Output of a DFT surrogate for possibly hypothetical materials (not calculations):

Task: estimate the ML-r2SCAN+rVV10 result for the Pt(111)/molybdenum disilicide-type WSi2(001) interface (remark: this method failed a lab check).
Answer: W_adh (upper limit 2 × metal surface energy) 4.24 J m-2

Q: What does ML-r2SCAN+rVV10 give for the Tl(0001)/K-terminated cubic perovskite-type KMgF3(001) interface (remark: this method failed a lab check)?
A: The W_adh (upper limit 2 × metal surface energy) is 0.259 J m-2.